trigonal Rh₂VO₆ in P321, trigonal / ML-HSE06 / estimated band gap: 0.03 eV
largely disordered La3Cr on amorphous HfO2 / ML-r²SCAN (remark: a learned potential made the glass) / unrelaxed interfacial separation energy per unit area: 3.55 J/m2